Estimated by a model fitted to DFT

Calculations on Pt(001) on Y2SiO5(−111) (X2 oxyorthosilicate structure) with ML-estimated r2SCAN+rVV10 (remark: this method failed a lab check: a work of adhesion's change between two substrates) yield an ideal work of separation of 1.56 J m-2.